compound & theory & remark & electron barrier from the first layer into the second [eV] \\
\hline
In0.0625Al0.9375As0.6875P0.3125/In0.6875Al0.0625Ga0.25As0.375P0.625 on GaAs(110) & ML-HSE06 with spin–orbit coupling & this method failed a lab check & -0.16 \\